## C6H12Cl2GeO2 (space group Cmc21)
ML-r2SCAN+rVV10 results
crystal binding energy relative to isolated atoms: 4.2 eV/atom

## Ga3YN4 (space group Pca21)
ML-r²SCAN results
crystal binding energy relative to isolated atoms: 4.8 eV/atom

## Sc5Mg4Co2 (space group Pbam)
ML-r²SCAN results
crystal binding energy relative to isolated atoms: 3.4 eV/atom

## HoRbBr4 (space group C2/c)
ML-r2SCAN+rVV10 results
crystal binding energy relative to isolated atoms: 4.0 eV/atom

## Sn3PtMg4 (space group P4/mmm)
ML-r²SCAN results
crystal binding energy relative to isolated atoms: 3.1 eV/atom

## Pt2LiNaH2F12 (space group P1)
ML-r²SCAN results
crystal binding energy relative to isolated atoms: 3.5 eV/atom

## Ga9Ir3Sc2 (space group Cmcm)
ML-r²SCAN results
crystal binding energy relative to isolated atoms: 4.6 eV/atom

## PdOsEr (space group Imma)
ML-r²SCAN results
crystal binding energy relative to isolated atoms: 6.1 eV/atom

## In3AgY (space group Cmcm)
ML-r²SCAN results
crystal binding energy relative to isolated atoms: 3.2 eV/atom

## Ni2V3HfB4 (space group P63/mmc)
ML-r²SCAN results
crystal binding energy relative to isolated atoms: 6.0 eV/atom

## NaLaCo4Sn4 (space group I-4)
ML-r²SCAN results
crystal binding energy relative to isolated atoms: 3.7 eV/atom

## Bi3AcO6 (space group C2/c)
ML-r2SCAN+rVV10 results
crystal binding energy relative to isolated atoms: 4.8 eV/atom

## Zn5BeY (space group P4/mmm)
ML-r²SCAN results
crystal binding energy relative to isolated atoms: 2.4 eV/atom

## In4Ni6Ca (space group P-6m2)
ML-r²SCAN results
crystal binding energy relative to isolated atoms: 3.7 eV/atom

## Sc4LaSi4 (space group R-3m)
ML-r²SCAN results
crystal binding energy relative to isolated atoms: 5.0 eV/atom

## GaMn4C2 (space group P63/mmc)
ML-r²SCAN results
crystal binding energy relative to isolated atoms: 4.5 eV/atom

## Al12RhY4 (space group Im-3m)
ML-r²SCAN results
crystal binding energy relative to isolated atoms: 4.4 eV/atom

## Mg2Cl5F (space group C2221)
ML-r²SCAN results
crystal binding energy relative to isolated atoms: 3.2 eV/atom

## ordered Ti0.5Zr0.5Co2 (space group F-43m)
ML-r²SCAN results
crystal binding energy relative to isolated atoms: 5.1 eV/atom

## Pd8Sn3Cu2Zr3La4 (space group R-3m)
ML-r²SCAN results
crystal binding energy relative to isolated atoms: 4.9 eV/atom

## Sc3ZnC (space group R-3c)
ML-r²SCAN results
crystal binding energy relative to isolated atoms: 4.8 eV/atom

## TiZnBaSe4 (space group P4/nbm)
ML-r2SCAN+rVV10 results
crystal binding energy relative to isolated atoms: 4.2 eV/atom

## Sc3N4H3 (space group P2/m)
ML-r²SCAN results
crystal binding energy relative to isolated atoms: 5.1 eV/atom

## GeWO5 (space group Cc)
ML-r2SCAN+rVV10 results
crystal binding energy relative to isolated atoms: 5.9 eV/atom

## Cd3AgMg2As4 (space group P-3m1)
ML-r²SCAN results
crystal binding energy relative to isolated atoms: 2.4 eV/atom

## K6BaThGe8O22 (space group P-1)
ML-r²SCAN results
crystal binding energy relative to isolated atoms: 5.0 eV/atom

## IrPdSr2O6 (space group C2/m)
ML-r²SCAN results
crystal binding energy relative to isolated atoms: 5.0 eV/atom

## Rb3U2CdCl9 (space group P-3m1)
ML-r2SCAN+rVV10 results
crystal binding energy relative to isolated atoms: 3.8 eV/atom

## MgSr2 (space group Pnma)
ML-r2SCAN+rVV10 results
crystal binding energy relative to isolated atoms: 1.9 eV/atom

## LaSr4As2S6 (space group P21/c)
ML-r2SCAN+rVV10 results
crystal binding energy relative to isolated atoms: 4.8 eV/atom

## LiFe2H7 (space group I4/mmm)
ML-r²SCAN results
crystal binding energy relative to isolated atoms: 2.7 eV/atom

## In5Zn3La2 (space group Ibam)
ML-r²SCAN results
crystal binding energy relative to isolated atoms: 2.9 eV/atom